Machine-learning estimates, not calculations

[surrogate HSE06] 4H-carborundum (space group P6₃mc, No. 186), complex of a substitutional Se impurity at the Si site and an interstitial Mn atom: binding energy (E_F at the CBM, isolated defects minus complex) = 1.09 eV